Predictions of a model fitted to DFT for known or invented materials

When Ag2CaSrTe2I2 (R-3m) is calculated with ML-r²SCAN+rVV10, the effective mass of electrons is 0.28 m_0.